# Learned estimates of DFT results (not first-principles results)

ML-HSE06 with spin–orbit coupling run on GaP1−xSbx (x = 0.1875)–Ge heterointerface, strained to Ge (110) finished: estimated energy gap of GaP0.8125Sb0.1875 = 1.55 eV
ML-HSE06 with spin–orbit coupling run on In0.3125Ga0.6875P/AlAs on In0.375Al0.625As(001) finished: estimated energy gap of In0.3125Ga0.6875P = 1.41 eV
ML-HSE06 with spin–orbit coupling run on In0.1875Al0.25Ga0.5625As0.375P0.625–ZnS1−xTex (x = 0.5) heterointerface, strained to Si0.75Ge0.25 (110) finished: estimated energy gap of In0.1875Al0.25Ga0.5625As0.375P0.625 = 1.65 eV
ML-HSE06 with spin–orbit coupling run on GaAs1−xSbx (x = 0.75)–InAs1−xPx (x = 0.1875) heterointerface, strained to InP (001) finished: estimated energy gap of GaAs0.25Sb0.75 = 0.64 eV
ML-HSE06 with spin–orbit coupling run on In0.4375Al0.5Ga0.0625Sb–AlAs1−xPx (x = 0.8125) heterointerface, strained to In0.25Al0.75P (110) finished: estimated energy gap of In0.4375Al0.5Ga0.0625Sb = 0.265 eV
ML-HSE06 with spin–orbit coupling run on Al0.75Ga0.25As0.6875Sb0.3125/In0.5Al0.25Ga0.25P on GaAs(001) finished: estimated energy gap of Al0.75Ga0.25As0.6875Sb0.3125 = 1.35 eV
ML-HSE06 with spin–orbit coupling run on In0.4375Ga0.5625As0.5625P0.4375–Ge heterointerface, strained to Ge (110) finished: estimated energy gap of In0.4375Ga0.5625As0.5625P0.4375 = 1.29 eV
ML-HSE06 with spin–orbit coupling run on InAs–In0.8125Al0.125Ga0.0625As0.75Sb0.25 heterointerface, strained to InP (001) finished: estimated energy gap of InAs = 0.326 eV
ML-HSE06 with spin–orbit coupling run on Cd0.5625Mg0.4375Se0.6875Te0.3125–InxGa1−xSb (x = 0.1875) heterointerface, strained to GaP (001) finished: estimated energy gap of Cd0.5625Mg0.4375Se0.6875Te0.3125 = 1.10 eV
ML-HSE06 with spin–orbit coupling run on Si1−xGex (x = 0.75)–Si1−xGex (x = 0.84375) heterointerface, strained to GaP (001) finished: estimated energy gap of Si0.25Ge0.75 = 0.78 eV
ML-HSE06 with spin–orbit coupling run on Al0.3125Ga0.6875P/In0.25Ga0.75P on GaAs(001) finished: estimated energy gap of Al0.3125Ga0.6875P = 1.72 eV
ML-HSE06 with spin–orbit coupling run on In0.125Al0.6875Ga0.1875N–AlN heterointerface, strained to GaN (10−10) finished: estimated energy gap of In0.125Al0.6875Ga0.1875N = 3.88 eV